Calculated results with some random noise added

approximate HSE06 predicts that a vacancy of Si next to interstitial F in diamond cubic Si (space group Fd-3m) has a binding energy E<sub>b</sub> for (V<sub>Si</sub>-F<sub>i</sub>)<sup>+</sup> from V<sub>Si</sub><sup>0</sup> + F<sub>i</sub><sup>+</sup> (positive = bound) of 2.23 eV.